Estimates for ideal, clean interfaces

IrGe(001) (Pnma) on top of Ti3Al(20-21) (P63/mmc) / ML-r²SCAN+rVV10 / work of separation 3.93 J/m2
Im-3m Na(111) on I-42m NiSi3P4(102) / ML-r²SCAN+rVV10 (remark: this method failed a lab check: work of separation) / work of separation 1.31 J/m2
MgPd(110) (Pm-3m) on top of Yb3Si5(10-11) (P-62m) / ML-r²SCAN+rVV10 / work of separation 1.95 J/m2
Y5Ge3(0001) (P63/mcm) on top of WC(10-10) (P-6m2) / ML-r²SCAN+rVV10 / work of separation 2.93 J/m2
V3Si(100) (Pm-3n) on top of BaNiO3(11-20) (P63/mmc) / ML-r²SCAN+rVV10 (remark: this method failed a lab check: work of separation) / work of separation 4.47 J/m2
Rb3AuO(110) (Pm-3m) on top of TlInSe2(110) (I4/mcm) / ML-r²SCAN+rVV10 / work of separation 0.64 J/m2
I4/m Ta4N5(001) on P63/mmc TiSe(10-10) / ML-r²SCAN+rVV10 / work of separation 1.14 J/m2
ScF3(110) (Pm-3m) on top of AlF3(10-14) (R-3c) / ML-r²SCAN+rVV10 / work of separation 1.58 J/m2